Estimates, from a fitted model

# ML-estimated thermal conductivity [W/m·K]; ML-estimated Debye characteristic temperature [K]
Sn6Mg25Se27 | 1.11 297
NaLaSi2O6 | 2.22 470
Ta3MnS6 | 5.1 286
YbZn2Bi2 | 1.92 164
Ba3Ti3In4O15 | 1.93 423
DyCd3P3 | 2.77 272
Ga5Bi3 | 7.6 160
RbBiBr4 | 0.308 112
Ba2Cu8SeS6 | 0.57 254
YPPd [F-43m] | 2.98 311
NiCS3 | 4.72 307
Y4BCl6 | 1.13 252
TbFeCl2Br3 | 0.85 168
CuY2PdO5 | 4.03 415
K3GdGe2Se7 | 0.64 174
ZrTe3Sn | 1.00 171
Zr0.03Sn0.97PbS2 | 0.52 194
Ba1.7B0.001F1.3 | 4.79 157
SnSe0.98S0.02 | 1.42 189
HoCo2P2 [I4/mmm] | 24.0 441
RbCu2I3 | 0.400 125
Zn0.8Sr0.2F2 | 1.77 345
Ca4.81Nd0.19P3O12F | 2.01 546
LiAlSi3O8 | 3.04 609
AlGeTe3 | 1.05 185
InGeSe3 | 1.47 188
Sm5AgS8 | 1.24 275
InNdSb2 | 13.0 217
Pd0.02Ni0.98 | 163 457
SnPbO2 | 3.03 242
BaY2BeO5 | 2.41 474
Pr3Si2S7Cl3 | 0.95 271